Provenance: each value below was estimated by a machine-learned model emulating the named method, and none was calculated or measured. Some random noise has been added.

For a complex of one vacancy and three B and one Be on adjoining lattice sites in diamond cubic Si, the estimated HSE total complex binding energy (summed formation energies of the neutral constituents minus that of the neutral cluster) is 3.8 eV.
At the estimated HSE level, the E$_{bind}$ (positive = bound) for neutral defects for a Fe–P defect pair (Fe$_\text{i}$–P$_\text{O}$) in cubic Sc$_{2}$O$_{3}$ is about 3.4 eV.
Evaluating the total complex binding energy (summed formation energies of the neutral constituents minus that of the neutral cluster) for a complex of one vacancy and three Be and one S on adjoining lattice sites in Ge with estimated HSE gives 3.9 eV.
The estimated r²SCAN functional places the interfacial segregation energy for Bi occupying one Si site at the plane of contact between Rh2Si and Si(110) (remark: an idealized interface) at about -1.1 eV.
For reference, the estimated HSE trapping energy (energy released when the neutral cluster binds one more neutral interstitial) for a vacant site bordered by two Sn in substitutional positions in diamond-cubic Ge (Fd-3m) with one Al atom in an interstitial position attached is about 4.4 eV.
The short answer is that the estimated r²SCAN relaxed work of separation (cost per unit area of detaching the film, with the impurity on the more favourable face) for Cu(111) in contact with Sr-terminated SrMoO3(001) across an interface containing 1.3e15 atoms/cm² of C (remark: not checked against measurements) is 1.0 J m⁻².
The estimated HSE prediction for the binding energy of the complex (neutral defects, energy cost of separating the pair) of a nearest-neighbor La$_{\mathrm{Ge}}$–O$_{\mathrm{i}}$ pair in zinc-blende SiGe (F$\bar{4}$3m, ordered alloy phase) is about 1.4 eV.
Within the estimated HSE approximation, the binding energy E_b (energy released on pairing) for neutral defects for the Auᵢ-Auᵢ associate in GaN (gallium nitride) takes the value 1.1 eV.
We report the estimated r²SCAN segregation energy (energy change on moving the dopant from inside the semiconductor to its most stable interface site) for an interstitial Zr atom at the interface between a-Tm0.7Al0.3O0.91N0.39 and SiGe3(001) (remark: an idealized interface; a learned potential made the glass) as -6.60 eV.
Estimated HSE | the Ni–Au complex (Ni_Ge–Au_i) in zinc-blende Si0.5Ge0.5 (chemically ordered alloy) | pair binding energy for neutral defects (> 0 is attractive) | about 1.86 eV
Note on Bi at a site normally held by Ge in the interfacial region of TaRh3/Ge(110) (remark: an idealized interface): dopant segregation energy with estimated r²SCAN is -1.57 eV.
According to estimated HSE, the binding energy E_b for neutral defects (positive means attraction) for the complex formed by an interstitial F atom and an interstitial Al atom in zinc-blende Si0.5Ge0.5 (F-43m, ordered arrangement of the alloy atoms) equals 1.4 eV.
Modelling a complex of interstitial manganese and a phosphorus substitutional on copper in cuprous oxide (Pn3̄m) with estimated HSE, one finds that the complex binding energy (neutral defects, positive = bound) is 3.4 eV.
The estimated r²SCAN functional places the bulk-to-interface segregation energy for the Pd2Si/SiGe(110) heterointerface hosting the Ta interstitial (remark: an idealized interface) at -2.5 eV.
Applied to the Be(0001)-on-B-terminated TaB2(0001) interface carrying H impurities at 1.7e14 cm⁻² (remark: this method has passed no lab check, and failed one on pairs that react), estimated r2SCAN+rVV10 gives the impurity-modified work of separation as 2.3 J m⁻².
If estimated HSE is used for Bi on O's site next to C on O's site in cubic Y2O3 (Ia-3), the resulting binding energy (positive if they attract) (between neutral defects) is about 2.2 eV.
The binding energy (positive if they attract) (between neutral defects) that estimated HSE assigns to a N interstitial defect adjacent to a Ti interstitial defect in cubic diamond (C) is 6.1 eV.
